Estimated by a model fitted to DFT

| formula | functional | remark | W_sep [J m⁻²] |
|---|---|---|---|
| P63/mmc NiSb(0001) on P-1 Bi4O7(100) | ML-predicted r2SCAN+rVV10 | this method failed a lab check: work of separation | 1.93 |
| cubic ZrRh3(100) on orthorhombic FeP2(010) | ML-predicted r2SCAN+rVV10 | this method failed a lab check: work of separation | 3.91 |
| cubic NbC(100) on orthorhombic CrB(010) | ML-predicted r2SCAN+rVV10 | - | 3.8 |
| L21 Co2FeAl(110) on hexagonal WN(10-10) | ML-predicted r2SCAN+rVV10 | - | 2.52 |
| fcc Al(100) on rock-salt NiO(100) | ML-predicted r2SCAN+rVV10 | this method failed a lab check: work of separation | 1.23 |
| Ir(111) on a Nb-ended Nb2AlC(0001) substrate | ML-predicted r2SCAN+rVV10 | this method has passed no lab check, and failed one on pairs that react | 6.22 |
| La(111) on a Re-ended ReB2(0001) substrate | ML-predicted r2SCAN+rVV10 | this method has passed no lab check, and failed one on pairs that react | 3.13 |
| hexagonal Zn(10-10) on monoclinic MgV2O6(10-1) | ML-predicted r2SCAN+rVV10 | this method failed a lab check: work of separation | 0.65 |